{"compound": "TaIr contact on O-terminated diamond (110)", "method": "ML-r2SCAN with HSE06 band edges", "remark": "this method failed a lab check", "Schottky barrier height for electrons [eV]": 3.35}
{"compound": "AuCu on CdS(000-1)", "method": "ML-r2SCAN with HSE06 band edges", "remark": "this method failed a lab check", "Schottky barrier height for electrons [eV]": 0.46}
{"compound": "Zr₃In contact on Si (110)", "method": "ML-r2SCAN with HSE06 band edges", "remark": "this method failed a lab check", "Schottky barrier height for electrons [eV]": 0.30}
{"compound": "PdBi₂ contact on diamond (111)", "method": "ML-r2SCAN with HSE06 band edges", "remark": "this method failed a lab check", "Schottky barrier height for electrons [eV]": 4.07}
{"compound": "La₄Rh₃ contact on 4H-SiC (0001̄)", "method": "ML-r2SCAN with HSE06 band edges", "remark": "this method failed a lab check", "Schottky barrier height for electrons [eV]": 1.87}
{"compound": "NbNi₃ contact on CdTe (001)", "method": "ML-r2SCAN with HSE06 band edges", "remark": "this method failed a lab check", "Schottky barrier height for electrons [eV]": 0.52}
{"compound": "Nb₃Te contact on GaSb (100)", "method": "ML-r2SCAN with HSE06 band edges", "remark": "this method failed a lab check", "Schottky barrier height for electrons [eV]": 0.47}
{"compound": "HfSi contact on AlGaN₂ (0001̄)", "method": "ML-r2SCAN with HSE06 band edges", "remark": "this method failed a lab check", "Schottky barrier height for electrons [eV]": 1.51}
{"compound": "Zr₃In contact on Si (111), with interfacial Li", "method": "ML-r2SCAN with HSE06 band edges", "remark": "this method failed a lab check", "Schottky barrier height for electrons [eV]": 0.28}
{"compound": "RhGa contact on ZnS (001)", "method": "ML-r2SCAN with HSE06 band edges", "remark": "this method failed a lab check", "Schottky barrier height for electrons [eV]": 1.45}
{"compound": "Nb₃Sn contact on CdS (0001̄)", "method": "ML-r2SCAN with HSE06 band edges", "remark": "this method failed a lab check", "Schottky barrier height for electrons [eV]": 0.51}
{"compound": "LaS contact on Si (100)", "method": "ML-r2SCAN with HSE06 band edges", "remark": "this method failed a lab check", "Schottky barrier height for electrons [eV]": 0.49}